Estimates from a network trained on simulations for possibly hypothetical materials:

WO2F2 (tungsten difluoride dioxide) in Cc, Se_{F} center, under the most favorable growth conditions for the defect
functional: ML-r2SCAN with HSE06 band edges
remark: further charges may be stable
formation energy with Fermi level in mid gap: 0.88 eV

GaTe (gallium telluride) in P6_3/mmc, Nd_{Te} center, under the most favorable growth conditions for the defect
functional: ML-r2SCAN+rVV10 with HSE06 band edges
remark: further charges may be stable
formation energy with Fermi level in mid gap: 2.81 eV

Bi2GeHfO6 in P4mm, Ge_{Hf} center, under the most favorable growth conditions for the defect
functional: ML-r2SCAN with HSE06 band edges
remark: further charges may be stable
formation energy with Fermi level in mid gap: 0.54 eV

InAs (indium arsenide) in F-43m, Ba_{In} center
functional: an ML model of the study of a defect (r2SCAN+rVV10, against HSE06's band edges)
remark: further charges may be stable
defect's formation energy in mid-gap, under the growth that favours it: 2.83 eV

Ca2SiSe4 in Pnma, Se_{Si} center, under the most favorable growth conditions for the defect
functional: ML-r2SCAN with HSE06 band edges
remark: further charges may be stable
formation energy with Fermi level in mid gap: 1.84 eV

Mg3HgSe4 in Pmn21, Al on Mg's site, in the growth that favours it most
functional: ML-r2SCAN+rVV10 with HSE06 band edges
remark: further charges may be stable
formation energy with Fermi level in mid gap: -0.17 eV

ordered Mg0.8Zn0.2O in C2/m, Zn_{i} center, under the most favorable growth conditions for the defect
functional: ML-r2SCAN with HSE06 band edges
remark: further charges may be stable
formation energy with Fermi level in mid gap: 5.53 eV

La3Au3Bi4 in I-43d, Zn_{Bi} center, under the most favorable growth conditions for the defect
functional: ML-r2SCAN+rVV10 with HSE06 band edges
remark: further charges may be stable
formation energy with Fermi level in mid gap: 1.50 eV

DyPSe4 in I4_1/acd, Sb_{Se} center, under the most favorable growth conditions for the defect
functional: ML-r2SCAN with HSE06 band edges
remark: further charges may be stable
formation energy with Fermi level in mid gap: 2.07 eV

Sr3Ta6Si4O26 in P-62m, I_{O} center, under the most favorable growth conditions for the defect
functional: ML-r2SCAN with HSE06 band edges
remark: further charges may be stable
formation energy with Fermi level in mid gap: 0.66 eV

Tm3AlO6 in Cmc2_1, Tm_{Al} center, under the most favorable growth conditions for the defect
functional: ML-r2SCAN with HSE06 band edges
remark: further charges may be stable
formation energy with Fermi level in mid gap: 1.46 eV

Mg2HgBeS4 in I-42m, Mg_{Be} center, under the most favorable growth conditions for the defect
functional: ML-r2SCAN with HSE06 band edges
remark: further charges may be stable
formation energy with Fermi level in mid gap: 0.05 eV

HfO2 (hafnium oxide) in Pnma, Y_{Hf} center, under the most favorable growth conditions for the defect
functional: ML-r2SCAN with HSE06 band edges
remark: further charges may be stable
formation energy with Fermi level in mid gap: 0.30 eV

Ag2CdGeS4 in Pna2_1, Al_{Ge} center
functional: an ML model of the study of a defect (r2SCAN, against HSE06's band edges)
remark: further charges may be stable
defect's formation energy in mid-gap, under the growth that favours it: 0.30 eV

SiAsTe3 in R-3, I_{Te} center, under the most favorable growth conditions for the defect
functional: ML-r2SCAN+rVV10 with HSE06 band edges
remark: further charges may be stable
formation energy with Fermi level in mid gap: 1.44 eV

InAl2Sb3 in Cc, N_{Sb} center, under the most favorable growth conditions for the defect
functional: ML-r2SCAN+rVV10 with HSE06 band edges
remark: further charges may be stable
formation energy with Fermi level in mid gap: 2.64 eV

MgGa3As3Te in R3m, C_{As} center, under the most favorable growth conditions for the defect
functional: ML-r2SCAN+rVV10 with HSE06 band edges
remark: further charges may be stable
formation energy with Fermi level in mid gap: 1.62 eV

La3In5O12 in Ia-3d, La_{In} center, under the most favorable growth conditions for the defect
functional: ML-r2SCAN with HSE06 band edges
remark: further charges may be stable
formation energy with Fermi level in mid gap: 0.52 eV

V2O5 (vanadium pentoxide) in Pnma, Ag_{V} center
functional: an ML model of the study of a defect (r2SCAN+rVV10, against HSE06's band edges)
remark: further charges may be stable
defect's formation energy in mid-gap, under the growth that favours it: 3.79 eV

Zn2TeSe in I-42d, Sr on Zn's site, in the growth that favours it most
functional: ML-r2SCAN+rVV10 with HSE06 band edges
remark: further charges may be stable
formation energy with Fermi level in mid gap: 1.78 eV

K4Te3S3 in P3, N on S's site, in the growth that favours it most
functional: ML-r2SCAN+rVV10 with HSE06 band edges
remark: further charges may be stable
formation energy with Fermi level in mid gap: 3.61 eV

CuZn2AlS4 in I-42m, Ni_{Zn} center, under the most favorable growth conditions for the defect
functional: ML-r2SCAN with HSE06 band edges
remark: further charges may be stable
formation energy with Fermi level in mid gap: 0.20 eV

ordered LaGa0.5Al0.5O3 in P2_1/c, Al_{Ga} center, under the most favorable growth conditions for the defect
functional: ML-r2SCAN with HSE06 band edges
remark: further charges may be stable
formation energy with Fermi level in mid gap: -0.04 eV

Ti3Ge7O20 in Cmmm, Va_{O} center, under the most favorable growth conditions for the defect
functional: ML-r2SCAN with HSE06 band edges
remark: further charges may be stable
formation energy with Fermi level in mid gap: 0.34 eV